formula; space group; case; theory; remark; transition level above valence band (+1/0) [eV]
Ni3Ta2S8; Pbam; H dopant on a S site; ML-HSE06; further charges may be stable; 0.60
Ra3Ti3PdO11; R-3c; Ti vacancy; ML-r2SCAN with HSE06 band edges; further charges may be stable; 0.88
Zn12Te3SeO8; P-1; interstitial Se; ML-r2SCAN+rVV10 with HSE06 band edges; further charges may be stable; 0.32
AuBS2; I-42d; N dopant on a S site; ML-HSE06; further charges may be stable; 0.08
K4Nd6Cu7BiS16; I41/amd; Bi on Cu's site; ML-HSE06; "further charges may be stable; 4f levels left out"; 1.13
V2ZrBaO8; I-4m2; Cl dopant on an O site; ML-HSE06; further charges may be stable; 2.83
Zn2SrO3; Immm; Eu dopant on a Zn site; ML-DD-RSH-CAM; further charges may be stable; 3.35
In2Sc3Y3Se12; C2; Se antisite on the In site; ML-r2SCAN with HSE06 band edges; further charges may be stable; 0.68